Learned estimates of DFT results for possibly hypothetical materials:

Task: estimate the ML-r2SCAN and r2SCAN+rVV10 result for TlLaS₂O₈ (space group R3̄m, rhombohedral).
Answer: static dielectric constant 13

Task: estimate the ML-r2SCAN result for LaAlGeO5 (space group C2/c).
Answer: static dielectric constant 14

Task: estimate the ML-r2SCAN+U, with HSE06's ε∞ result for Ba2Hf2TiCr2O13 (space group P21).
Answer: static dielectric constant 22

Q: What does ML-r2SCAN and HSE06 give for Cu₂Y₂O₅ (space group Pbam, orthorhombic)?
A: The static dielectric constant is 16.

Q: What does ML-HSEsol give for diindium pentatelluride (space group I4/m, tetragonal)?
A: The static dielectric constant is 23.

Q: What does ML-r2SCAN+U+rVV10, with HSE06's ε∞ give for Tc₃ReRb₃K₉O₂₀ (space group P3̄, trigonal)?
A: The static dielectric constant is 8.

Q: What does ML-r2SCAN and r2SCAN+rVV10 give for Ag₂GeTe₃ (space group Cc, monoclinic)?
A: The static dielectric constant is 17.

Task: estimate the ML-r2SCAN and HSE06 result for VLi₅Si₂O₈ (space group C2, monoclinic).
Answer: static dielectric constant 8